{"formula": "Ba2In3Sn4", "sg": "Cmce", "xc": "ML-r²SCAN", "cohesive energy per atom [eV per atom]": 3.1}
{"formula": "Na3YPu2Te6", "sg": "C2/m", "xc": "ML-r²SCAN+rVV10", "cohesive energy per atom [eV per atom]": 4.0}
{"formula": "Y6Ni4Sn3Ge3Ir2", "sg": "P-4", "xc": "ML-r²SCAN", "cohesive energy per atom [eV per atom]": 5.2}
{"formula": "ordered Al0.5In0.25Ga0.25", "sg": "P4/mmm", "xc": "ML-r²SCAN", "cohesive energy per atom [eV per atom]": 2.9}
{"formula": "ThMgAuZnAl", "sg": "P4/nmm", "xc": "ML-r²SCAN", "cohesive energy per atom [eV per atom]": 3.7}
{"formula": "ZnMg7", "sg": "I4122", "xc": "ML-r²SCAN", "cohesive energy per atom [eV per atom]": 1.7}
{"formula": "Ba3Sr2CaBi2S10", "sg": "C2/m", "xc": "ML-r²SCAN+rVV10", "cohesive energy per atom [eV per atom]": 4.4}
{"formula": "SbMgTaO6", "sg": "P4_2nm", "xc": "ML-r²SCAN", "cohesive energy per atom [eV per atom]": 5.8}
{"formula": "CaZrPd2", "sg": "P4/mmm", "xc": "ML-r²SCAN", "cohesive energy per atom [eV per atom]": 4.7}
{"formula": "La6Ge2Bi", "sg": "Immm", "xc": "ML-r²SCAN", "cohesive energy per atom [eV per atom]": 4.5}
{"formula": "IrHfPSn", "sg": "I4_1/amd", "xc": "ML-r²SCAN", "cohesive energy per atom [eV per atom]": 5.7}
{"formula": "S10H17NO", "sg": "P-1", "xc": "ML-r²SCAN+rVV10", "cohesive energy per atom [eV per atom]": 3.1}
{"formula": "BaRh6Bi4", "sg": "Cm", "xc": "ML-r²SCAN", "cohesive energy per atom [eV per atom]": 4.2}
{"formula": "TiVAgHg2", "sg": "Cmmm", "xc": "ML-r²SCAN", "cohesive energy per atom [eV per atom]": 2.7}
{"formula": "Sn2CoP2", "sg": "P63/mmc", "xc": "ML-r²SCAN", "cohesive energy per atom [eV per atom]": 3.7}
{"formula": "In6SbP5", "sg": "P3m1", "xc": "ML-r²SCAN", "cohesive energy per atom [eV per atom]": 3.1}
{"formula": "Pu3Te4", "sg": "I-43d", "xc": "ML-r²SCAN+rVV10", "cohesive energy per atom [eV per atom]": 4.5}
{"formula": "Cr2Co2Si3Sb", "sg": "P2_1", "xc": "ML-r²SCAN", "cohesive energy per atom [eV per atom]": 4.3}
{"formula": "FeAlO(SbO4)", "sg": "C2/c", "xc": "ML-r²SCAN", "cohesive energy per atom [eV per atom]": 5.1}
{"formula": "Cu2Nb3Al", "sg": "P6_3/mmc", "xc": "ML-r²SCAN", "cohesive energy per atom [eV per atom]": 5.2}
{"formula": "CaFeCu4Ge2P3", "sg": "Pmn2_1", "xc": "ML-r²SCAN", "cohesive energy per atom [eV per atom]": 4.0}
{"formula": "K4HgAs2", "sg": "C2", "xc": "ML-r²SCAN+rVV10", "cohesive energy per atom [eV per atom]": 2.0}
{"formula": "Zn4HgCd4S9", "sg": "P3m1", "xc": "ML-r²SCAN", "cohesive energy per atom [eV per atom]": 2.8}
{"formula": "Nb3Ga3Ru15Rh", "sg": "Pbam", "xc": "ML-r²SCAN", "cohesive energy per atom [eV per atom]": 6.0}
{"formula": "W10Cd3Si16", "sg": "I4/mmm", "xc": "ML-r²SCAN+rVV10", "cohesive energy per atom [eV per atom]": 5.8}
{"formula": "Th2O3", "sg": "Fddd", "xc": "ML-r²SCAN", "cohesive energy per atom [eV per atom]": 7.6}
{"formula": "Y4Mg6In4Au", "sg": "P4/mmm", "xc": "ML-r²SCAN", "cohesive energy per atom [eV per atom]": 3.1}
{"formula": "Zr21Sc8Ti3N40", "sg": "C2/c", "xc": "ML-r²SCAN", "cohesive energy per atom [eV per atom]": 6.8}
{"formula": "Mg4FeHf3N8", "sg": "R-3m", "xc": "ML-r²SCAN", "cohesive energy per atom [eV per atom]": 5.6}
{"formula": "Li2TiAl2Se6", "sg": "P-1", "xc": "ML-r²SCAN+rVV10", "cohesive energy per atom [eV per atom]": 4.1}
{"formula": "BaSc2OTe2", "sg": "P4/mmm", "xc": "ML-r²SCAN", "cohesive energy per atom [eV per atom]": 5.0}
{"formula": "Y2Ge7In", "sg": "P-4m2", "xc": "ML-r²SCAN", "cohesive energy per atom [eV per atom]": 4.0}